These calculated values have been blurred a little, so none is exact.

In the approximate r²SCAN+rVV10 with HSE06 band edges description of the 2D heterostructure GaS/SbI₃ (remark: this method failed a lab check: barrier for holes), the VBO (SbI₃ relative to GaS) is 0.1 eV.
In the case of the 2D heterostructure MoTe₂/WTeS (remark: this method failed a lab check: barrier for holes), the VBO (WTeS relative to MoTe₂) from approximate r²SCAN+rVV10 with HSE06 band edges is about -0.96 eV.
Within the approximate r²SCAN+rVV10 with HSE06 band edges approximation, the VBO (MgAl₂S₄ relative to MoS₂) for the 2D heterostructure MoS₂/MgAl₂S₄ (remark: this method failed a lab check: barrier for holes) takes the value about 0.36 eV.
Property: VBO (MoTe₂ relative to PbFI); system: the 2D heterostructure PbFI/MoTe₂ (remark: this method failed a lab check: barrier for holes); approximate r²SCAN+rVV10 with HSE06 band edges value: 1.94 eV.
For MoS2 on MoSi2N4 (remark: this method failed a lab check: barrier for holes), the VBO (MoSi₂N₄ relative to MoS₂) expected from approximate r²SCAN+rVV10 with HSE06 band edges is about -0.24 eV.
Approximate r²SCAN+rVV10 with HSE06 band edges predicts the VBO (PtO₂ relative to BiTeCl) for the 2D heterostructure BiTeCl/PtO₂ (remark: this method failed a lab check: barrier for holes) to be -1.2 eV.
When the 2D heterostructure BN/phosphorene (remark: this method failed a lab check: barrier for holes) is treated with approximate r²SCAN+rVV10 with HSE06 band edges, the VBO (phosphorene relative to BN) is about 1.0 eV.
Checked the approximate r²SCAN+rVV10 with HSE06 band edges VBO (Mo₀.₂₅W₀.₇₅Te₂ relative to MoSSe) for the 2D heterostructure MoSSe/MoₓW₁₋ₓTe₂ (x = 0.25) (remark: this method failed a lab check: barrier for holes) and got about 0.7 eV.
Next is the 2D heterostructure In2Se3-tet/GaGeTe (remark: this method failed a lab check: barrier for holes), where approximate r²SCAN+rVV10 with HSE06 band edges puts the VBO (GaGeTe relative to In₂Se₃-tet) at about -0.3 eV.
When the 2D heterostructure SnSe₂/HfSSe (remark: this method failed a lab check: barrier for holes) is treated with approximate r²SCAN+rVV10 with HSE06 band edges, the VBO (HfSSe relative to SnSe₂) is about 0.5 eV.
Our approximate r²SCAN+rVV10 with HSE06 band edges estimate of the VBO (PtSe₂ relative to PtSeTe) for the 2D heterostructure PtSeTe/PtSe₂ (remark: this method failed a lab check: barrier for holes) is about -0.84 eV.
The VBO (ZnPS₃ relative to MoSeTe) that approximate r²SCAN+rVV10 with HSE06 band edges assigns to MoSeTe on ZnPS3 (remark: this method failed a lab check: barrier for holes) is about -1.93 eV.
Evaluating the VBO (TeO₂ relative to SnSe₂) for the 2D heterostructure SnSe₂/TeO₂ (remark: this method failed a lab check: barrier for holes) with approximate r²SCAN+rVV10 with HSE06 band edges gives about -0.11 eV.
